Estimates for ideal, clean interfaces

According to ML-predicted r²SCAN+rVV10, Im-3m W(110) on P21/c TlAsS2(001) (remark: this method failed a lab check: work of separation) has a work of separation of 2.6 J/m².
According to ML-predicted r²SCAN+rVV10, W(110) [Im-3m] with a Nb2C(100) [Pnma] overlayer has a work of separation of 4 J/m².
According to ML-predicted r²SCAN+rVV10, RbNdS2(0001) [R-3m] with a V6Si5(110) [Ibam] overlayer (remark: this method failed a lab check: work of separation) has a work of separation of 0.4 J/m².
At the ML-predicted r²SCAN+rVV10 level, SiC(110) (zinc blende structure) with a Pt3Sn(111) overlayer (remark: this method failed its lab check) shows a work of separation of 3.3 J/m².
According to ML-predicted r²SCAN+rVV10, Zn(0001) [P6_3/mmc] with a Mo2C(101) [Pbcn] overlayer has a work of separation of 3 J/m².
At the ML-predicted r²SCAN+rVV10 level, P63/mmc TlInS2(10-10) on Cmc21 K2Se3(010) shows a work of separation of 0.6 J/m².
At the ML-predicted r²SCAN+rVV10 level, Im-3m Cs(100) on Cmcm NiB(110) shows a work of separation of 1 J/m².
At the ML-predicted r²SCAN+rVV10 level, LaNbO4(22-1) [C2/c] with a Co2AlSi2(0001) [P-3m1] overlayer (remark: this method failed a lab check: work of separation) shows a work of separation of 1.4 J/m².
According to ML-predicted r²SCAN+rVV10, Sr3P4(100) [Fdd2] with an In(101) [I4/mmm] overlayer (remark: this method failed a lab check: work of separation) has a work of separation of 1.1 J/m².
According to ML-predicted r²SCAN+rVV10, MgSb2O6(001) [P4_2/mnm] with a VB2(10-12) [P6/mmm] overlayer (remark: this method failed a lab check: work of separation) has a work of separation of 3.6 J/m².
According to ML-predicted r²SCAN+rVV10, Pm-3m TaIr3(111) on I4/mcm Ir3Si(101) has a work of separation of 5.7 J/m².
At the ML-predicted r²SCAN+rVV10 level, P63/mmc V2AlC(0001) on P63/mmc Ti3SiC2(0001) shows a work of separation of 5 J/m².
According to ML-predicted r²SCAN+rVV10, CdAs2(110) [I4_122] with a Mg2SiO4(100) [Pnma] overlayer has a work of separation of 1 J/m².
According to ML-predicted r²SCAN+rVV10, I4/mmm K2UO4(001) on Pm-3m RbCaF3(100) has a work of separation of 1 J/m².
According to ML-predicted r²SCAN+rVV10, Sr2SnS4(100) [Ama2] with a Ti5Si3(10-10) [P6_3/mcm] overlayer (remark: this method failed a lab check: work of separation) has a work of separation of 2.4 J/m².
According to ML-predicted r²SCAN+rVV10, LiF(110) (rock salt structure) with a Ce(111) overlayer (remark: this method failed a lab check: a work of adhesion's change between two substrates) has a work of separation of 0.8 J/m².
According to ML-predicted r²SCAN+rVV10, NaTmS2(10-14) [R-3m] with a Sm2O2Se(01-11) [P-3m1] overlayer has a work of separation of 1 J/m².
At the ML-predicted r²SCAN+rVV10 level, La2O2Te(102) [I4/mmm] with a Ni3B(010) [Pnma] overlayer (remark: this method failed a lab check: work of separation) shows a work of separation of 1.7 J/m².
At the ML-predicted r²SCAN+rVV10 level, WSi2(001) [I4/mmm] with a Zr2Ni(101) [I4/mcm] overlayer shows a work of separation of 4.4 J/m².
According to ML-predicted r²SCAN+rVV10, I4/m Ti4O5(001) on I4/mmm CaO2(001) (remark: this method failed a lab check: work of separation) has a work of separation of 5.8 J/m².
According to ML-predicted r²SCAN+rVV10, YIr2(111) [Fd-3m] with a WTe2(001) [Pmn2_1] overlayer has a work of separation of 1.7 J/m².
According to ML-predicted r²SCAN+rVV10, I41md TaAs(103) on P21/m In6S7(100) (remark: this method failed a lab check: work of separation) has a work of separation of 0.8 J/m².
At the ML-predicted r²SCAN+rVV10 level, KAuO2(010) [Pmmm] with a MoO3(100) [Pnma] overlayer shows a work of separation of 0.3 J/m².
At the ML-predicted r²SCAN+rVV10 level, CuGaS2(101) [I-42d] with a La2O3(110) [Ia-3] overlayer shows a work of separation of 1.1 J/m².